Task: estimate the ML-r²SCAN+rVV10 result for LiGaTeS (No. 9).
Answer: lattice vibrational free energy at 600 K -140 meV/atom